Approximate values from a learned model for real and hypothetical materials (not simulated directly).

When HgAs2O6 (P-31m) is calculated with ML-HSE, the electronic contribution to the dielectric constant is 3.99.
When InBe2CuSe4 (I-4) is calculated with ML-HSE, the formation energy from the elements is -0.74 eV/atom.
When a Ga6Al3Hf2O9(031) slab (Imm2) is calculated with ML-r²SCAN, the electron work function is 4.02 eV.
We ran ML-r²SCAN on a neutral S vacancy in MnS (P63mc) (S-rich) and found that its formation energy is 4.36 eV.
When Nb5Hg2Ge2 (I4/mmm) is calculated with ML-r²SCAN, the compression modulus is 120 GPa.
When amorphous Cu92Sr8 oxide is calculated with ML-r²SCAN (remark: a learned potential made the glass), the ε_s is 13.2.
When the (110) surface of V3Sn (Pm-3n) is calculated with an ML model of the study of adsorption in HSE06 (starting from r2SCAN's structures), the CH3 adsorption energy (HSE06) is -0.39 eV.
We ran ML-r2SCAN+rVV10 on C7H11AsO5 (P-1) and found that its valence-band hole effective mass is 7.5 mₑ.
We ran ML-HSE on K2Pd(NO3)4 (P21/c) and found that its electronic contribution to the dielectric constant is 2.43.
We ran ML-r²SCAN on Hf4ZrInSb5Pd2Pt4 (I-42d) and found that its ε_s is 20.9.
We ran ML-r2SCAN+rVV10 with HSE06 band edges on a Ba monovacancy in BaGeSiTe4 (P21/m) (growth conditions giving the lowest defect formation energy) (remark: further charges may be stable) and found that its formation energy ΔE_f with the Fermi level at the center of the bandgap is 0.77 eV.
We ran ML-r2SCAN+rVV10 with HSE06 band edges on In on Cd's site in Cd2SeS (P3m1) (remark: further charges may be stable) and found that its E(0/+) - E_VBM is 1.69 eV.
We ran ML-r2SCAN+rVV10 on TlZn4P3 (R-3m) and found that its estimated bandgap energy is 0.07 eV.
We ran ML-r2SCAN+rVV10 on Te93Sb7 glass (remark: a learned potential made the glass) and found that its mass density is 5.82 g cm⁻³.
We ran ML-r²SCAN on Ca5Ru19P12 (P-62m) and found that its formation energy from the elements is -0.77 eV/atom.
We ran ML-r2SCAN+U on a neutral O monovacancy in YSrBO4 (P21/m) (O-rich conditions) and found that its formation energy is 6.53 eV.